# Values estimated by a neural network for real and hypothetical materials (not simulated directly)

With ML-r²SCAN+rVV10 with HSE06 band edges, we obtain for the BaCO3 (001)/BaI2 (001) heterojunction a VBM of BaCO3 relative to BaI2 of -1.19 eV.

With ML-r²SCAN+rVV10, we obtain for NbS2O2 (2L) (remark: this method failed a lab check) a work of adhesion (Wad) of 0.297 J/m^2.

With ML-r²SCAN+rVV10, we obtain for the PtWSe(010) surface (Pmn2_1) a vacuum work function of 4.77 eV.

With ML-r2SCAN, we obtain for the 6H-SiC (0001)–YRh interface an interfacial energy of 1.27 J/m^2.

Calculations on F_S in copper niobium sulfide (P-43m) (in the growth that favours it most) with ML-r²SCAN with HSE06 band edges (remark: further charges may be stable) yield an E_form (EF at midgap) of 1.81 eV.

With ML-HSE06, we obtain for Mg2C (Fm-3m) a predicted band gap of 1.39 eV.

Calculations on N3F12O7Bi (R3c) with ML-r²SCAN+rVV10 yield an electron band mass of 13.9 m0.

With ML-HSE06+SOC, we obtain for an InGaP (In fraction 0.75)/AlGaAs (Al fraction 0.75) heterostructure, strained to GaAs (110) (remark: this method failed a lab check) a VBM of In0.75Ga0.25P relative to Al0.75Ga0.25As of 0.07 eV.

With ML-r²SCAN+rVV10, we obtain for amorphous 57.1HfO2–22.9Ta2O5–20Y2O3 (mol%) (remark: a learned potential made the glass) an elastic modulus (E) of 122 GPa.

With ML-HSE06, we obtain for Sr2Ca4Bi12WO30 (P-1) an electronic contribution to the dielectric constant of 5.12.

With ML-r²SCAN+rVV10 with HSE06 band edges, we obtain for a film of Pt (001) on Bi2O3 (−101) an n-type SBH of 1.93 eV.

Calculations on Ta2CaRa3O9 (P-3m1) with ML-r2SCAN yield an electronic contribution to the dielectric constant of 4.24.

Calculations on TaSrRb2O3N (Pc) with ML-r2SCAN yield a high-frequency dielectric constant ε∞ (r2SCAN) of 3.36.

Calculations on V_Ag migration in AgErBaSe3 (Cmcm) (ion charge: 1, path: the easiest) with ML-r²SCAN+rVV10 on a learned potential's paths yield an activation energy for migration of 1.44 eV.

With ML-DD-r²SCANH with spin-orbit coupling, we obtain for BiGa2Y3Se3S6 (Cm) a predicted band gap of 2.49 eV.

With ML-r2SCAN, we obtain for the MoHf2ScC4(10-10) surface (P6_3/mmc) a vacuum work function of 3.56 eV.